Learned estimates of DFT results for materials that may not exist

ML-r2SCAN run on C4Cs8F22Mg7O2 (P-1) finished: formation energy with spin-orbit coupling = -2.94 eV/atom
ML-r2SCAN run on MoNiPt6 (P4/mmm) finished: mean sound speed = 2.62 km/s
ML-r2SCAN+rVV10 run on Bi2Pt3Se2 (I2_13) finished: interband ε2 (1.25 eV) = 25.7
ML-r2SCAN run on ZrGe3 (Pm-3m) finished: states at Fermi level with spin-orbit coupling = 0.527 per eV per atom
ML-r2SCAN shifted to the HSE06 gap run on Ag3H5O16STe3 (P-6m2) finished: onset of direct absorption at 10 per μm = 4.78 eV
ML-r2SCAN run on FeNb2O9Sr3 (Ibam) finished: resistivity times mean free path along best axis = 264 ×10⁻¹⁶ Ω m²
ML-r2SCAN+rVV10 and r2SCAN run on As3Hg2SbSn2 (C2) finished: largest shear thickness coupling k2 = 0.2 %
ML-r2SCAN run on Ag9La2Sr (R-3m) finished: plasmonic quality −ε1/ε2 at 633 nm = 1.08
ML-r2SCAN + SOC run on ClF2GeLi (P2_1/m) finished: conduction spin splitting coefficient α = 0.0000 eV Å
ML-PBE0 run on La6MgO22Ti6 (Fd-3m) finished: estimated least direct gap = 4.86 eV
ML-r2SCAN run on Si2Tc6Y (I4/mmm) finished: width of hyperbolic range = 0.000 eV
ML-r2SCAN+rVV10 shifted to the HSE06 gap run on Rb3LaAs2O6 (P-3m1) finished: estimated onset above band gap = 0.161 eV